Estimated by a model fitted to DFT

Compound & Symmetry & System & Method & Result \\
\hline
monoclinic O$_{2}$Zr & P2$_{1}$/c & hafnium incorporated on the zirconium sublattice adjacent to the vanadium interstitial & ML-predicted HSE06 & binding energy of the complex ((Hf$_{Zr}$–vanadium$_{i}$)$^{0}$ from Hf$_{Zr}^{0}$ + vanadium$_{i}^{0}$, > 0 is attractive) 0.05 eV \\
beta-Ga$_{2}$O$_{3}$ & - & arsenic incorporated on the gallium sublattice adjacent to beryllium incorporated on the gallium sublattice & surrogate HSE06 & binding energy of the complex ((As$_{Ga}$–Be$_{Ga}$)$^{+}$ from As$_{Ga}^{2+}$ + Be$_{Ga}^{-}$, > 0 is attractive) 0.98 eV \\
CaF2 & Fm-3m & Cl on F's site next to Na on Ca's site & ML-estimated HSE06 & binding energy of the complex ((Cl$_{F}$–Na$_{Ca}$)$^{3+}$ from Cl$_{F}^{2+}$ + Na$_{Ca}^{+}$, > 0 is attractive) 1.18 eV \\
A-La$_{2}$O$_{3}$ & - & titanium incorporated on the lanthanum sublattice adjacent to the vanadium interstitial & surrogate HSE06 & binding energy of the complex ((Ti$_{La}$–vanadium$_{i}$)$^{4+}$ from Ti$_{La}^{+}$ + vanadium$_{i}^{3+}$, > 0 is attractive) 0.59 eV \\
beta-Si3N4 & P63/m & Ge on Si's site next to P on N's site & ML-predicted HSE06 & binding energy of the complex ((Ge$_{Si}$–P$_{N}$)$^{0}$ from Ge$_{Si}^{0}$ + P$_{N}^{0}$, > 0 is attractive) 0.3 eV \\
polar orthorhombic HfO$_{2}$ & Pca2$_{1}$ & aluminum incorporated on the hafnium sublattice adjacent to the cobalt interstitial & estimated HSE06 & binding energy of the complex ((Al$_{Hf}$–Co$_{i}$)$^{0}$ from Al$_{Hf}^{-}$ + Co$_{i}^{+}$, > 0 is attractive) 0.82 eV \\
4H-CSi & - & silver incorporated on the silicon sublattice adjacent to titanium incorporated on the silicon sublattice & ML-predicted HSE06 & binding energy of the complex ((Ag$_{Si}$–Ti$_{Si}$)$^{+}$ from Ag$_{Si}^{+}$ + Ti$_{Si}^{0}$, > 0 is attractive) 0.07 eV \\
zinc blende CdTe & F$\bar{4}$3m & iodine incorporated on the tellurium sublattice adjacent to magnesium incorporated on the cadmium sublattice & ML-predicted HSE06 & binding energy of the complex ((I$_{Te}$–Mg$_{Cd}$)$^{+}$ from I$_{Te}^{+}$ + Mg$_{Cd}^{0}$, > 0 is attractive) 0.15 eV \\
wurtzite OZn & P6$_{3}$mc & gallium incorporated on the zinc sublattice adjacent to scandium incorporated on the zinc sublattice & estimated HSE06 & binding energy of the complex (neutral pair from neutral constituents, > 0 is attractive) -0.46 eV \\
h-BN & P63/mmc & P on N's site next to Y on B's site & estimated HSE06 & binding energy of the complex ((P$_{N}$–Y$_{B}$)$^{2+}$ from P$_{N}^{+}$ + Y$_{B}^{+}$, > 0 is attractive) 1.83 eV \\
wurtzite GaN & P6$_{3}$mc & fluorine incorporated on the nitrogen sublattice adjacent to tungsten incorporated on the gallium sublattice & ML-HSE06 & binding energy of the complex ((F$_{N}$–W$_{Ga}$)$^{+}$ from F$_{N}^{0}$ + W$_{Ga}^{+}$, > 0 is attractive) 1.05 eV \\
2H-Se$_{2}$W & - & calcium incorporated on the tungsten sublattice adjacent to the oxygen interstitial & ML-HSE06 & binding energy of the complex (neutral pair from neutral constituents, > 0 is attractive) 1.03 eV \\